Estimated by a model fitted to DFT

[surrogate r2SCAN meta-GGA] SiC in P63mc, Fe migration by the vacancy mechanism, 4H, on Si's site, paired with a vacancy of Si, charge +2: migration barrier = 5.65 eV